Surrogate-model predictions

Within ML-r2SCAN+rVV10, the CoS2(100) (Pa-3)/Ni3S2(01-12) (R32) interface is found to have a work of separation of 2 J/m². Within ML-r2SCAN+rVV10, Fm-3m YSe(100) on P-3m1 Nd2O2Se(01-11) (remark: this method failed a lab check: work of separation) is found to have a work of separation of 1.06 J/m². Within ML-r2SCAN+rVV10, I4mm BaSrTi2O6(100) [perovskite (110)] on Pnma CaZrO3(100) is found to have a work of separation of 2.75 J/m². Within ML-r2SCAN+rVV10, the ZnF2(100) (P42/mnm)/SrTiO3(110) (Pm-3m) interface is found to have a work of separation of 2 J/m². the Ru2Si(010) (Pnma)/K(100) (Im-3m) interface was studied in ML-r2SCAN+rVV10, where its work of separation equals 1.27 J/m². Pm-3m CuAu3(110) on Pm-3m NbIr3(110) was studied in ML-r2SCAN+rVV10, where its work of separation equals 4.55 J/m². the Dy(0001) (P63/mmc)/NaRhO2(0001) (R-3m) interface was studied in ML-r2SCAN+rVV10 (remark: this method failed a lab check: work of separation), where its work of separation equals 1.6 J/m². Within ML-r2SCAN+rVV10, the AgCu2PS4(010) (Pmn21)/CaH2(011) (Pnma) interface is found to have a work of separation of 1.02 J/m².